A machine-learned model estimated all of the following values to approximate the stated functional; they are not calculations or measurements. Some random noise has been added.

Based on ML-estimated HSE, the binding energy for neutral pair from neutral constituents (positive if bound) for Mo on N's site next to P on N's site in Si2N2O (Cmc21) is estimated at 0.6 eV.
Checked the ML-estimated r²SCAN relaxed separation energy per unit area for La2SiO5 (-101) coated with TiAl (101), with 8.3e14 C atoms per square centimetre at the boundary (remark: not checked against measurements) and got 1.10 J/m^2.
We report the ML-estimated r²SCAN impurity-modified work of separation for the Au (111)/KCl (001) junction incorporating 13.7 atoms/nm² of B (remark: not checked against measurements) as 0.0 J/m^2.
In the case of H on Ge's site next to Ta on Si's site in zinc-blende SiGe (F-43m, an ordered alloy), the association energy for neutral pair from neutral constituents (positive means attraction) from ML-estimated HSE is 3.0 eV.
In the case of H on O's site next to interstitial Nb in HfO2 (Pca21), the E_b for neutral pair from neutral constituents (positive means attraction) from ML-estimated HSE is 2.54 eV.
The ML-estimated r²SCAN data give the relaxed work of adhesion for Mo-terminated Mo2B (001) coated with In (101), with 7.6 atoms/nm² of B at the boundary (remark: not checked against measurements) as 1.7 J/m^2.
Our ML-estimated r²SCAN estimate of the film-substrate work of separation (including relaxation, with the impurity remaining on the surface where it is more stable) for the interface between Co (0001) and rutile-structured TiO2 (101) containing 1.1e15 atoms/cm² of Mn (remark: not checked against measurements) is 1.75 J/m^2.
The predicted binding energy (energy released when two neutral defects form a neutral pair) for the nearest-neighbour configuration of a single Si atom replacing S and an adsorbed Nb atom in single-layer MoS2, using ML-estimated HSE, is 1.7 eV.
With ML-estimated r²SCAN, the interface segregation energy for interstitial Nb at the interface that Si (001) forms with RhGe (MnP type) (remark: an idealized interface) is -2.11 eV.
In this work, the binding energy Eb (neutral pair from neutral constituents, positive = bound) for the strontium–beryllium complex (Sr_{C}–Be_{C}) in cubic diamond (carbon) at the ML-estimated HSE level is about 5.3 eV.
The dopant segregation energy (best interface site relative to the semiconductor interior, negative if the interface is preferred) obtained with ML-estimated r²SCAN for the Ni interstitial at the interface that Si (001) forms with alpha-FeSi2 (remark: an idealized interface) is -1.0 eV.
Within the ML-estimated r²SCAN approximation, the segregation energy (minimum dopant energy over interface sites minus its energy within the semiconductor) for one As atom in place of a host Si atom at the interface between Al0.6Hf0.4O1.7 and SiGe (001) (remark: an idealized interface; a learned potential made the glass) takes the value -0.7 eV.
ML-estimated r²SCAN segregation energy per atom (most stable interface position minus a position inside the semiconductor) for B substituting for Si in the interfacial region of Ir (fcc)/SiGe (110) (remark: an idealized interface): -0.87 eV.
System: the Ta-H pair (Ta(i)–H(Ge)) in zinc-blende Si0.5Ge0.5 (modeled as an ordered alloy); functional: ML-estimated HSE; binding energy E_b (energy cost of separating the pair) for neutral pair from neutral constituents: 2.5 eV.
For reference, the ML-estimated r2SCAN+rVV10 work of separation (relaxed separated slabs minus the joined interface, per unit area, with the impurity on its preferred side) for α-cristobalite-structured SiO2 (111) coated with Rh (111), with a sheet density of 1.2e15 Mn atoms per cm² at the boundary (remark: this method failed a lab check: a work of adhesion's change between two substrates) is 1.5 J/m^2.
The ML-estimated r²SCAN data give the dopant segregation energy for an interface between Sr5Ge3 and Ge (110) containing one S atom in place of a host Ge atom (remark: an idealized interface) as -5.1 eV.
This section concerns the vanadium interstitial complexed with a vanadium substitutional on gallium in GaSb-I, whose E_b for neutral defects (energy released on pairing) in ML-estimated HSE is 1.96 eV.
